Predictions of a model fitted to DFT for real and hypothetical materials:

## Fe4Ni [C2/m], (110) surface
ML-RPBE results
E$_{ad}$ of H using RPBE: -0.49 eV

## (0001) PuNi$_{3}$ surface [#166]
an ML model of the study of adsorption in HSE06 (starting from r2SCAN's structures) results
HSE06 ΔE$_{ads}$(H): -0.82 eV

## (01$\bar{1}$8) Ba$_{2}$LaPd$_{9}$ surface [#166]
ML-RPBE results
E$_{ad}$ of O using RPBE: -0.28 eV

## (201) Pd$_{3}$Co surface [#123]
an ML model of the study of adsorption in HSE06+D4 (starting from r2SCAN's structures) results
adsorption energy of fluorine from HSE06 with the D4 dispersion correction: -0.12 eV

## (111) C$_{6}$H$_{18}$Cu$_{10}$S$_{2}$ surface [#2]
an ML model of the study of adsorption in HSE06 (starting from r2SCAN+rVV10's structures) results
energy of adsorption of CO from the Heyd–Scuseria–Ernzerhof (HSE06) functional: -0.37 eV

## (100) V$_{7}$C$_{3}$ surface [#62]
ML-RPBE results
energy of adsorption of CO (GGA-RPBE): -2.67 eV

## CsGe2SiP3 [Pnma], (101) surface
an ML model of the study of adsorption in HSE06 (starting from r2SCAN+rVV10's structures) results
HSE06 ΔE$_{ads}$(S): -0.26 eV

## Y13As5P3S5 [P3m1], (10-10) surface
an ML model of the study of adsorption in HSE06+D4 (starting from r2SCAN's structures) results
CO adsorption energy (HSE06+D4): -1.31 eV

## (001) LaIrGaN surface [#129]
ML-BEEF-vdW, on RPBE's structures results
E$_{ads}$(H) from BEEF-vdW: -0.06 eV

## Ta3Nb3Sn2 [Amm2], (010) surface
an ML model of the study of adsorption in HSE06 (starting from r2SCAN's structures) results
HSE06 ΔE$_{ads}$(Cl): -2.64 eV

## (101) RbRh$_{3}$O$_{6}$ surface [#62]
ML-RPBE results
E$_{ad}$ of Cl using RPBE: -0.70 eV

## (310) KMg$_{4}$InF$_{12}$ surface [#18]
ML-RPBE results
E$_{ad}$ of S using RPBE: 0.98 eV